ML-r2SCAN+rVV10 with HSE06 band edges gives P-43m Cu3NbSe4(110) on P-4m2 AlInP2(112) [zincblende (110)] a VBO (Cu₃NbSe₄ relative to AlInP₂) of 0.11 eV.

ML-r²SCAN gives Li₂SnSe₃ (C2/m) a formation enthalpy of -0.94 eV/atom.

ML-r2SCAN+rVV10 gives monolayer PtS2 on HfN(100) a work of separation without relaxation of 2.63 J m⁻².

ML-r²SCAN gives CrRh₆In₅ (Cmmm) a resistivity ρ at 300 K of 28.6 uOhm cm.

ML-r2SCAN+rVV10 predicts that monolayer α-In2Se3 (octahedral In down) on Re(0001) has a work of separation without relaxation of 2.92 J m⁻².

ML-r2SCANh gives Mn₃AlAs₃ (Cm) a static dielectric constant of 16.0.

ML-r²SCAN predicts that magnesium dissolved at low concentration in Sc (P6₃/mmc) has an E_sol relative to the pure solute element of 0.01 eV.

ML-PBEsol predicts that TiNi14Sn (P4/mmm) has a formation enthalpy of -0.13 eV/atom.

ML-r²SCAN predicts that Rh₅Ge₂As (Pbam) has a predicted electronic band gap of 0.00 eV.

ML-r²SCAN predicts that amorphous SiO₂/HfO₂ with a mixed-oxide dipole layer (75% Te, 25% Pm) (remark: a learned potential made the glass; this method failed a lab check; the HfO2 is largely crystalline) has a V_th shift of -0.712 V.

ML-r²SCAN gives Pb₄SnS₅ (R3̄m) an isotopically pure average lattice thermal conductivity at 300 K (r2SCAN, BTE) of 1.04 W/mK.

ML-r²SCAN predicts that the Nb₅O₂S₂ (110) surface (P4₂/n) has a vacuum work function of 3.44 eV.